Estimates, from a fitted model

Columns: ML-estimated forbidden gap [electron volts]; ML-estimated static dielectric constant; ML-estimated thermal conductivity [W/(cm K)]; ML-estimated characteristic Debye temperature [kelvin]
sodium potassium chloride Na₀.₂K₀.₈Cl is 8.19, 5.2, 0.0300, 242
AgHoGeO₄ is 3.40, 11, 0.0194, 311
neodymium lanthanum zinc phosphide Nd₀.₂La₀.₈Zn₃P₃ is 0.42, 23, 0.0243, 344
O6SrTeTi0.98V0.02 is 3.03, 16, 0.0371, 416
Ge₀.₉₇Sb₀.₀₃C is 2.25, 11, 1.93, 702
Hg₀.₇₇Ge₀.₂₃O (P6₃mc) is 2.23, 12, 0.0155, 180
scandium gold oxide ScAuO₃ (R3̄c) is 2.55, 14, 0.072, 388
Rb3GdBr6 is 4.67, 6.1, 0.0072, 132
KNd2TaO6 is 4.55, 21, 0.0167, 364
BaBi4Se7 is 0.50, 73, 0.0064, 173
Ga(BiS2)3 is 1.44, 49, 0.0066, 203
Ni₃P₂Pb₃WO₁₄ is 3.20, 17, 0.0158, 333
SnS1.9Se0.1 is 2.06, 14, 0.0321, 230
copper indium gallium selenide CuIn₀.₃₃Ga₀.₆₇Se₂ is 1.37, 11, 0.0337, 246
Co₀.₉Ni₀.₁SO₄ is 4.06, 7.0, 0.0313, 479
Bi₁₀S₃O₂₄ is 3.29, 36, 0.0112, 244
Eu₃Tl₂Ge₁.₉₆Si₀.₀₄Se₈ (I4̄3d) is 1.71, 15, 0.0066, 166
Bi₀.₄₆Sb₁.₅₄Se₂.₉S₀.₁ is 0.99, 90, 0.0061, 173
Ce(InO₂)₃ is 2.56, 16, 0.0426, 398
La₂Cu₀.₄Ag₀.₆SbS₅ is 1.76, 26, 0.0077, 270
GeBi₃SbSe₇ is 0.49, 120, 0.0062, 182
NaCdCO₃F is 5.28, 11, 0.0205, 344
Cs₄AlZnH₃F₁₂ is 8.55, 6.0, 0.0078, 202
cadmium copper sulfide CdCuS₂ is 1.27, 11, 0.0407, 244
EuCdSnS4 is 2.22, 12, 0.0127, 223
AlN₀.₂P₀.₈ is 1.95, 11, 0.111, 543
Sc3Tl3Cd2Te8 is 0.79, 25, 0.0068, 158
TiTb₄S₄O₄ is 0.97, 27, 0.0169, 335
ScSiS₂.₇Se₀.₃ is 2.16, 11, 0.0299, 304
rubidium gallium telluride RbGaTe₆ (P2₁/c) is 1.01, 18, 0.00501, 148
Na3BeSbSe4 is 2.18, 12, 0.0076, 200
Pr0.9Nd0.1ZnAsO (P4/nmm) is 1.74, 24, 0.0250, 317